Estimates, from a fitted model

# ML-estimated a lattice parameter [nm]; ML-estimated volume per atom [Å³]; ML-estimated highest phonon frequency [cm-1]; ML-estimated tensile modulus [GPa]; ML-estimated coefficient of thermal conductivity [W/(m K)]
I4$_1$md LuAlSi: 0.4130 18.72 396 155 25.8
cubic Al3 S8 Sm1 Sr2 (Pn-3m): 0.992 23.8 497 61 1.10
R-3m B13Ge2: 0.5785 9.60 1126 247 31.9
I4/m V$_4$Pt: 0.6273 13.87 305 253 19.3
I4/mmm Sr$_{0.7}$Ba$_{0.3}$GdCoO$_4$: 0.3791 13.06 681 178 2.67
P$\bar{6}$2m Lu$_3$Mn$_3$SiPt$_2$: 0.677 18.36 303 138 4.19
Fm-3m K2NaNb0.97Au0.03F6: 0.884 15.42 558 51 1.53
tetragonal CeCu2.2Si1.04Pb0.96 (I4/mmm): 0.4395 19.03 349 117 12.2
P6$_3$/mmc CaHgSn: 0.4897 25.9 183 67 1.72
P63/mmc LuGa2: 0.4178 19.52 240 127 20.5
P4/ncc K2Zn(GeSe3)2: 0.896 28.1 320 29.6 0.83
Fm-3m Ga0.1575Fe0.4725Co0.05Pd0.32: 0.6012 13.56 264 154 27.7
I4/mcm Zr4MnSiB2: 0.666 15.51 516 253 14.1
I4/mcm TbCs$_9$Te$_6$: 1.218 50.0 134 15.0 0.50
Pm-3m Yb0.2Gd0.8In3: 0.4844 24.7 168 70 29.5
P4$_2$/mnm DyZn$_2$Fe$_4$: 0.704 14.86 301 141 11.5
Fm$\bar{3}$m YN$_{0.174}$P$_{0.696}$O$_{0.1}$: 0.746 20.4 419 166 3.82
I4/mcm CaCoF$_4$: 0.5550 12.85 503 90 2.77
Fm$\bar{3}$m Cs$_{0.04}$K$_{1.96}$NaAlH$_6$: 0.803 13.35 1410 49.7 3.02
R$\bar{3}$m Ba$_2$BrN: 0.4136 29.1 344 51 1.23
P6$_3$cm Ca$_3$HoGa$_3$O$_9$: 0.760 13.67 754 130 3.78
I4/mmm Ca$_2$CuAg$_2$(SO)$_2$: 0.3966 16.03 558 92 1.45
F-43m Ho4ScOs: 1.210 26.2 206 80 1.20
P6$_3$/mmc LaCrSi$_3$: 0.6136 17.49 424 163 5.3
Fd$\bar{3}$m Rb$_{0.97}$Ni$_{1.03}$Fe$_{0.93}$F$_6$: 0.995 14.46 600 71 2.35
Im$\bar{3}$m Mo$_{0.88}$W$_{0.12}$: 0.3576 15.53 267 344 134
P2$_1$3 ScK$_3$Te$_3$: 1.003 38.9 232 19.6 0.92
I4/mmm Na2ZnF4: 0.4699 12.47 505 63 2.85
P2$_1$3 Ni$_{0.95}$Co$_{0.05}$Sb$_{0.88}$As$_{0.11}$Bi$_{0.01}$S: 0.676 17.21 353 130 7.4
I4/mmm Na$_2$Zn$_3$As$_4$Si: 0.4342 21.2 361 56 1.99
P$\bar{3}$ KAlCr$_2$O$_8$: 0.5290 14.50 986 56 3.33
P4/nmm Mn0.8Zn0.25Te: 0.5530 28.9 203 36.3 2.75